# Learned estimates of DFT results for known or invented materials (not calculations)

Tl2PaNpSe6 [Fm-3m]
functional: ML-r2SCAN+rVV10
distance to the next conduction band of its spin: 0.00 eV

GdAg2O4Cl [P4/mmm], temp. 300 K
functional: ML-r2SCAN
lattice thermal diffusivity: 1.96 mm²/s

K2AgRh [Cmcm], Ag-on-K antisite defect, in the growth limit that most favours this defect
functional: ML-r2SCAN+rVV10 with HSE06 band edges
remark: further charges may be stable
formation energy with Fermi level at valence band top (charge -1): 2.25 eV

Ba3CaMg2Si4O14 [Cm]
functional: ML-r2SCAN shifted to the HSE06 gap
estimated onset above band gap: 0.485 eV

Sr2Ta5O9 [P4/mmm]
functional: ML-PBEsol
states at Fermi level: 0.161 per eV per atom

a-Ti-W-Zr-O (cation ratio Ti:W:Zr = 45:29:26)
functional: ML-r2SCAN+rVV10
remark: a learned potential made the glass
mean coordination of the cations: 5.64

Li2USc2Se6 [C2/m]
functional: ML-r2SCAN
estimated band gap with spin-orbit coupling: 0.55 eV

Mg6In2Fe2Ag [P-62m]
functional: ML-r2SCAN
mean sound speed: 2.79 km/s

Pt6Ru2Te [Immm]
functional: ML-r2SCAN
mean interband ε2 from 800 to 2500 nm: 77.1

MnCo2Pt2 [P4/m]
functional: ML-r2SCAN
plasmonic quality −ε1/ε2 at 633 nm: 0.18

Ir2NbTi [P4/mmm]
functional: ML-r2SCAN
unscreened plasma energy of free electrons: 5.72 eV

GeSeTe [P-1]
functional: an ML model of an independent-particle absorption spectrum (r2SCAN+D4, shifted to HSE06's gap)
refractive index at 589 nm: 3.29